Learned estimates of DFT results

When C4H12O14P2Fe [P-1, No. 2] is calculated with ML-r²SCAN+rVV10 shifted to the HSE06 gap, the 589 nm absorption coefficient due to k-conserving transitions is 0.0 per μm. We ran ML-r²SCAN shifted to the HSE06 gap on thallium magnesium selenide (Tl2MgSe4) [P-42m, No. 111] and found that its 589 nm absorption coefficient due to k-conserving transitions is 10.9 per μm. We ran ML-r²SCAN shifted to the HSE06 gap on GdAcO4 [P2/c] and found that its 589 nm absorption coefficient due to k-conserving transitions is 0.0 per μm. We ran ML-r²SCAN+U shifted to the HSE06 gap on aluminum lead oxide (Al2PbO4) [Ia-3, No. 206] and found that its 589 nm absorption coefficient due to k-conserving transitions is 0.0 per μm. We ran ML-r²SCAN shifted to the HSE06 gap on scandium zirconium tantalum nitride (Sc2ZrTaN5) [Pbam, No. 55] and found that its 589 nm absorption coefficient due to k-conserving transitions is 4.8 per μm. When zinc nickel oxide (ZnNi4O5) [C2/m, No. 12] is calculated with ML-r²SCAN+U shifted to the HSE06 gap, the 589 nm absorption coefficient due to k-conserving transitions is 0.0 per μm. We ran ML-r²SCAN+U shifted to the HSE06 gap on Sr7MnO8 [P4/mmm] and found that its 589 nm absorption coefficient due to k-conserving transitions is 0.0 per μm. When potassium lutetium manganese selenide (KLuMnSe3) [Cmcm, No. 63] is calculated with ML-r²SCAN shifted to the HSE06 gap, the 589 nm absorption coefficient due to k-conserving transitions is 0.0 per μm. When Ca4Hg2At3I9 [Ccc2] is calculated with ML-r²SCAN+rVV10 shifted to the HSE06 gap, the 589 nm absorption coefficient due to k-conserving transitions is 0.0 per μm. When Mg2GeTe4 [Pnma, No. 62] is calculated with ML-r²SCAN+rVV10 shifted to the HSE06 gap, the 589 nm absorption coefficient due to k-conserving transitions is 7.7 per μm. We ran ML-r²SCAN+rVV10 shifted to the HSE06 gap on KPbPSe3 [P21/m] and found that its 589 nm absorption coefficient due to k-conserving transitions is 2.3 per μm. When Be31PdO32 [P1] is calculated with ML-r²SCAN shifted to the HSE06 gap, the 589 nm absorption coefficient due to k-conserving transitions is 0.0 per μm. When GeBr2 [P-3m1] is calculated with ML-r²SCAN+rVV10 shifted to the HSE06 gap, the 589 nm absorption coefficient due to k-conserving transitions is 0.0 per μm. When sodium potassium lanthanum bromide (Na2KLaBr6) [R3, No. 146] is calculated with ML-r²SCAN+rVV10 shifted to the HSE06 gap, the 589 nm absorption coefficient due to k-conserving transitions is 0.0 per μm. We ran ML-r²SCAN shifted to the HSE06 gap on rubidium neptunium fluoride (RbNpF8) [P4/nmm, No. 129] and found that its 589 nm absorption coefficient due to k-conserving transitions is 0.0 per μm. When strontium lanthanum ruthenium oxide (Sr2LaRuO6) [Pc, No. 7] is calculated with ML-r²SCAN shifted to the HSE06 gap, the 589 nm absorption coefficient due to k-conserving transitions is 0.0 per μm.